Machine-learning estimates, not calculations

Cu(100)/Os(101̄0) by ML-predicted r2SCAN+rVV10 => work of separation 4.16 J/m²